formula, symmetry, functional, electron effective mass including polaronic renormalisation [m0]
C12H8Cl2N2O2Os, Pc, ML-r²SCAN+rVV10 and r²SCAN, 6.8